A fitted model's guesses (not simulated directly)

Crystal & Symmetry & Theory & Bulk over shear modulus \\
\hline
orthorhombic V5Cr4Co & Pmm2 & ML-DFT (r2SCAN) & 2.00 \\
tetragonal P2Si & I4/mmm & ML-DFT (r2SCAN) & 1.55 \\
tetragonal InAl5Te8 & P-42m & ML-r²SCAN+rVV10 & 1.83 \\
Cs2ZrCu2AgF18 & R-3m & ML-DFT (r2SCAN) & 2.10 \\